Lu<sub>0.7</sub>Si<sub>0.3</sub>O<sub>1.65</sub> on a Si substrate by ML-r2SCAN with hybrid band edges (remark: a learned potential made the glass; this method failed a lab check) -> electron barrier 1.99 eV
Ca<sub>2</sub>Pd<sub>3</sub> [Pnn2] by ML-r²SCAN -> predicted band gap 0.00 eV
cubic AgBr(110) on a tetragonal BaNb<sub>4</sub>O<sub>6</sub>(001) substrate by ML-r2SCAN+rVV10 (remark: this method failed a lab check) -> work of separation 1.03 J/m²
MgSeO3 [Pbca] by ML-r²SCAN -> hole mass 3.20 m_e
TiAl(101) coating on MgTiO<sub>3</sub>(10−14) (ilmenite structure) by ML-r2SCAN+rVV10 (remark: this method failed a lab check) -> work of separation 1.66 J/m²
BiTaO4 [Cm], O migration by the vacancy mechanism, charge: -2, path: the easiest by ML-r2SCAN on a learned potential's paths -> migration barrier 0.50 eV
amorphous 32.8Ga<sub>2</sub>O<sub>3</sub>–50.7GeO<sub>2</sub>–16.4In<sub>2</sub>O<sub>3</sub> (mol%) by ML-r2SCAN+rVV10 (remark: a learned potential made the glass) -> Young's modulus 96 GPa
Ge [I4<sub>1</sub>/amd], isolated Hf solute atom by ML-r²SCAN -> heat of solution from its element 0.25 eV
amorphous Si78Ni22 oxynitride with 30% N by ML-r²SCAN (remark: a learned potential made the glass) -> static dielectric constant 6.22
Sc<sub>12</sub>MoW<sub>3</sub>N<sub>20</sub> [C2/c] by ML-HSE06 -> electronic permittivity 8.2
largely disordered ScSr/Al<sub>2</sub>O<sub>3</sub> interface by ML-r²SCAN (remark: a learned potential made the glass; this method failed a lab check) -> effective work function 3.14 eV
InTaO<sub>4</sub> [P2/c], Ti substituting for Ta, growth conditions giving the lowest defect formation energy by ML-r2SCAN with HSE06 band edges (remark: further charges may be stable) -> formation energy with Fermi level in mid gap 0.25 eV